Machine-learning estimates, not calculations

Q: What does surrogate r2SCAN+rVV10 give for a hexagonal Tc (0001)/cubic Li₃Sb (110) junction (remark: this method failed a lab check: work of separation)?
A: The W_sep is 2.1 J m-2.

Q: What does surrogate r2SCAN+rVV10 give for a cubic PbTe (100)/cubic MgTe₂ (100) junction?
A: The W_sep is 0.34 J m-2.